Approximate values from a learned model for known or invented materials

LiZnB3H12 (P21/c) by ML-r²SCAN => mean electron effective mass 1.31 electron masses
a-Fe47Hf6Si26P21 by ML-r²SCAN (remark: a learned potential made the glass) => density 6.77 g/cm³
a-(SiO2)0.649(P2O5)0.25(Al2O3)0.101 by ML-r²SCAN+rVV10 (remark: a learned potential made the glass) => Young's modulus 61 GPa
AuAg2Sb (Cmcm) by ML-r²SCAN => estimated band gap 0.00 eV
La2In2Se (P-4m2) by ML-r²SCAN => shear modulus 28.8 GPa
CoCsF3 (P63/mmc), F-site S by ML-r²SCAN+rVV10 with HSE06 band edges (remark: further charges may be stable) => transition level above valence band (+1/0) 1.42 eV
TiN (001) on top of LaGaO3 (010) by ML-r²SCAN+rVV10 (remark: this method failed a lab check) => work of separation 2.12 J/m²
CeAl7Co2Ge2Pt (R-3m) by ML-r²SCAN => resistivity at 300 K 19.6 μΩ cm